Machine-learning estimates, not calculations

BaSe3(100) on InGaZnO4(11-20)
functional: ML-predicted r²SCAN+rVV10
work of separation W_sep: 0.84 J/m²